Machine-learning estimates, not calculations

With estimated r²SCAN+rVV10, we obtain for Pnma SrHfO$_{3}$(010)/Pnma CaSnO$_{3}$(010) an ideal work of separation (W$_{sep}$) of 3.1 J/m^2.
Calculations on P6$_{3}$/mmc Mo$_{2}$GaC(0001)/C2/m Y$_{2}$Si$_{2}$O$_{7}$(010) with estimated r²SCAN+rVV10 (remark: this method failed a lab check: work of separation) yield an ideal work of separation (W$_{sep}$) of 1.3 J/m^2.
With estimated r²SCAN+rVV10, we obtain for P6/mmm BaAg5(0001) on Fm-3m NiSi2(111) an ideal work of separation (W$_{sep}$) of 1.9 J/m^2.
With estimated r²SCAN+rVV10, we obtain for Fm-3m CsH(100)/F-43m CdSe(100) an ideal work of separation (W$_{sep}$) of 0.7 J/m^2.
Calculations on P4$_{2}$/mnm MnF$_{2}$(101)/R-3 ZnSnF$_{6}$(11-20) with estimated r²SCAN+rVV10 yield an ideal work of separation (W$_{sep}$) of 0.8 J/m^2.
With estimated r²SCAN+rVV10, we obtain for Pnma Cr3C2(101) on P63/mcm Y5Si3(10-10) an ideal work of separation (W$_{sep}$) of 3.5 J/m^2.
With estimated r²SCAN+rVV10, we obtain for P6$_{3}$/mmc Co(0001)/Fm-3m InTe(111) an ideal work of separation (W$_{sep}$) of 1.7 J/m^2.
With estimated r²SCAN+rVV10, we obtain for Fm-3m Ag(110)/Pm-3m NdCd(100) an ideal work of separation (W$_{sep}$) of 2.2 J/m^2.
With estimated r²SCAN+rVV10, we obtain for P6$_{3}$/mmc Ta$_{3}$AlC$_{2}$(0001)/Fm-3m K$_{2}$Pt(110) (remark: this method failed a lab check: work of separation) an ideal work of separation (W$_{sep}$) of 2 J/m^2.
Calculations on Fm-3m PtIn$_{2}$(110)/Fm-3m KF(100) with estimated r²SCAN+rVV10 (remark: this method failed a lab check: work of separation) yield an ideal work of separation (W$_{sep}$) of 0.3 J/m^2.
With estimated r²SCAN+rVV10, we obtain for P4/mbm Nb3Si2(100) on Pm-3m ScPt3(111) an ideal work of separation (W$_{sep}$) of 4 J/m^2.
Calculations on I4/mmm HfH$_{2}$(112)/Fm-3m La(100) with estimated r²SCAN+rVV10 yield an ideal work of separation (W$_{sep}$) of 2.1 J/m^2.
Calculations on Pm-3n W(100)/F-43m BeS(100) with estimated r²SCAN+rVV10 (remark: this method failed a lab check: work of separation) yield an ideal work of separation (W$_{sep}$) of 2.8 J/m^2.
Calculations on R-3m CsICl2(10-11) on F-43m ScPtSb(110) with estimated r²SCAN+rVV10 yield an ideal work of separation (W$_{sep}$) of 1.7 J/m^2.
With estimated r²SCAN+rVV10, we obtain for P-6m2 NbN(10-10)/Pnma Ca$_{2}$Ge(100) (remark: this method failed a lab check: work of separation) an ideal work of separation (W$_{sep}$) of 1.4 J/m^2.
With estimated r²SCAN+rVV10, we obtain for R-3m YOF(0001) on C2/c Bi2Ti4O11(201) an ideal work of separation (W$_{sep}$) of 0.8 J/m^2.
With estimated r²SCAN+rVV10, we obtain for Pnma Co$_{2}$Si(100)/Pnma Pt$_{3}$Ge$_{2}$(100) an ideal work of separation (W$_{sep}$) of 3.9 J/m^2.
With estimated r²SCAN+rVV10, we obtain for Pm-3m NiAl(110)/Cmcm CaAg(010) an ideal work of separation (W$_{sep}$) of 1.9 J/m^2.
With estimated r²SCAN+rVV10, we obtain for P-6m2 ZrTe(11-20) on P-3m1 Sm2O2S(0001) (remark: this method failed a lab check: work of separation) an ideal work of separation (W$_{sep}$) of 1.5 J/m^2.
With estimated r²SCAN+rVV10, we obtain for P2$_{1}$/m TaSe$_{3}$(10-1)/P-3m1 Pr$_{2}$O$_{2}$Se(0001) (remark: this method failed a lab check: work of separation) an ideal work of separation (W$_{sep}$) of 0.5 J/m^2.
With estimated r²SCAN+rVV10, we obtain for P6/mmm ZrB$_{2}$(10-11)/P4$_{2}$/mnm MgTa$_{2}$O$_{6}$(100) (remark: this method failed a lab check: work of separation) an ideal work of separation (W$_{sep}$) of 1.6 J/m^2.
With estimated r²SCAN+rVV10, we obtain for P-3m1 MgO$_{2}$H$_{2}$(0001)/P-3m1 CaCd$_{2}$P$_{2}$(0001) an ideal work of separation (W$_{sep}$) of 0.4 J/m^2.
With estimated r²SCAN+rVV10, we obtain for P4$_{2}$/mnm SnO$_{2}$(110)/Fm-3m NaCl(110) an ideal work of separation (W$_{sep}$) of 0.8 J/m^2.
With estimated r²SCAN+rVV10, we obtain for Fm-3m Pb(100) on R-3m Sr2NBr(10-14) (remark: this method failed a lab check: work of separation) an ideal work of separation (W$_{sep}$) of 0.7 J/m^2.
With estimated r²SCAN+rVV10, we obtain for I4$_{1}$/amd MoB(001)/P6$_{3}$/mmc MnSb(10-11) an ideal work of separation (W$_{sep}$) of 2.6 J/m^2.
With estimated r²SCAN+rVV10, we obtain for P-3m1 CaMg2N2(0001) on Fm-3m Rb2PtCl6(111) an ideal work of separation (W$_{sep}$) of 0.6 J/m^2.
Calculations on Immm Li2PdO2(011) on Fd-3m C(111) with estimated r²SCAN+rVV10 yield an ideal work of separation (W$_{sep}$) of 0.7 J/m^2.
With estimated r²SCAN+rVV10, we obtain for Fm-3m Co2MnSi(110) on Fm-3m Cu(100) an ideal work of separation (W$_{sep}$) of 3.4 J/m^2.
With estimated r²SCAN+rVV10, we obtain for Fd-3m YIr$_{2}$(100)/Pnma CaSnO$_{3}$(100) (remark: this method failed a lab check: work of separation) an ideal work of separation (W$_{sep}$) of 2.3 J/m^2.
With estimated r²SCAN+rVV10, we obtain for Fm-3m Ca(111)/P6/mmm YSi$_{2}$(10-11) an ideal work of separation (W$_{sep}$) of 1.6 J/m^2.
Calculations on P-6m2 NbN(10-10)/P-62m TaN(10-11) with estimated r²SCAN+rVV10 yield an ideal work of separation (W$_{sep}$) of 2.1 J/m^2.
With estimated r²SCAN+rVV10, we obtain for P6/mmm MgB$_{2}$(10-11)/Pa-3 PdAs$_{2}$(111) an ideal work of separation (W$_{sep}$) of 2.2 J/m^2.